Surrogate-model predictions

Calculations on R-3m LiPb(10-11) on P63mc AlN(10-10) with ML-r2SCAN+rVV10 (remark: this method failed a lab check: work of separation) yield a W_sep of 1.5 J m⁻².

Calculations on Nb (110) [Im-3m] on top of TiN (100) [Fm-3m] with ML-r2SCAN+rVV10 yield a W_sep of 2.7 J m⁻².